Machine-learning estimates, not calculations

ML-estimated r2SCAN+rVV10 run on rutile ruthenium dioxide (101)/hexagonal tungsten diselenide (0001) (remark: this method failed a lab check: work of separation) finished: work of separation = 0.4 J/m²
ML-estimated r2SCAN+rVV10 run on P4/mmm MnPt(101) on P63/m PrBr3(11-20) (remark: this method failed a lab check: work of separation) finished: work of separation = 0.4 J/m²